AsBBa3O3 [P63/mmc], (0001) surface, from the bulk band edges by ML-hybrid DFT (HSE06) -> ionization energy 4.89 eV
FHf3KO6 [R-3], (01-12) surface, from the bulk band edges by ML-hybrid DFT (HSE06) -> ionization energy 7.16 eV
Cd2Pt3O8 [C2/m], (110) surface, from the bulk band edges by ML-hybrid DFT (HSE06) -> ionization energy 6.63 eV
Li2MoO6Zr [R3], (01-12) surface, from the bulk band edges by ML-hybrid DFT (HSE06) -> ionization energy 8.09 eV
Ge2Li6S9Si [P21/c], (011) surface, from the bulk band edges by ML-r2SCAN+rVV10 -> ionization energy 6.05 eV
BaIn2Se5Sr [P21/c], (111) surface, from the bulk band edges by ML-r2SCAN+rVV10 -> ionization energy 5.41 eV
BaCa2N4W [Pmn21], (010) surface, from the bulk band edges by ML-DFT (r2SCAN) -> ionization energy 3.11 eV
Ba2GeSe5 [P21/c], (10-4) surface, from the bulk band edges by ML-hybrid DFT (HSE06) -> ionization energy 5.28 eV
AlSbSe2Zn2 [C222], (101) surface, from the bulk band edges by ML-DFT (r2SCAN) -> ionization energy 5.32 eV
PRb3S4 [Cc], (101) surface, from the bulk band edges by ML-DFT (r2SCAN) -> ionization energy 4.38 eV
Ge3O8Zn2 [P4332], (110) surface, from the bulk band edges by ML-DFT (r2SCAN) -> ionization energy 8.16 eV
ordered Cs1.5Li0.5PO3F [P-3m1], (10-10) surface, from the bulk band edges by ML-DFT (r2SCAN) -> ionization energy 5.00 eV
Gd2HfO5 [Pnma], (210) surface, from the bulk band edges by ML-DFT (r2SCAN) -> ionization energy 6.43 eV
CuGa3As2F2 [P-4m2], (001) surface, from the bulk band edges by ML-r2SCAN+rVV10 -> ionization energy 5.56 eV
N6Sc5Y [C2/m], (101) surface, from the bulk band edges by ML-hybrid DFT (HSE06) -> ionization energy 3.92 eV
Ca2Rh3O8 [C2/m], (110) surface, from the bulk band edges by ML-DFT (r2SCAN) -> ionization energy 5.07 eV